A fitted model's guesses for known or invented materials:

| compound | symmetry | method | ρ × λ (best axis) [×10⁻¹⁶ Ω m²] |
|---|---|---|---|
| hexagonal AlMg3Ti2 | P63/mmc | ML-r2SCAN | 19 |
| orthorhombic ordered Ba0.5Sr0.5GaPd | Cmmm | ML-r2SCAN | 14 |
| orthorhombic NiSnSr | Pnma | ML-r2SCAN | 18 |
| PdAl2Se4 | C2/m | ML-r2SCAN | 45 |
| orthorhombic SrTe2As2 | Pmmm | ML-r2SCAN | 13 |
| tetragonal Zn3Au4CuLa2 | P-4m2 | ML-r2SCAN | 11 |
| hexagonal AlCo3Nb2 | P63/mmc | ML-r2SCAN | 13 |
| SrZn5Ge2 | Immm | ML-r2SCAN | 20 |
| tetragonal Ir4TiMg3 | P4/mmm | ML-r2SCAN | 10 |
| rhombohedral GaPdLa2 | R3m | ML-r2SCAN | 20 |
| tetragonal Sc2PtNiCa | I-4m2 | ML-r2SCAN | 15 |
| orthorhombic Ru4Cr3Zr | Pmmm | ML-r2SCAN | 10 |